Approximate values from a learned model (not calculations).

Formula & Space group & Method & Remark & IP [eV] \\
\hline
LiErW2O8(010) slab & P2/c & ML-DFT (r2SCAN) & 4f levels left out & 7.95 \\